ML-DFT-r2SCAN gives RuW in contact with a-HfSiO4 (remark: a learned potential made the glass) an ideal work of separation with unrelaxed surfaces of 1.39 J m-2.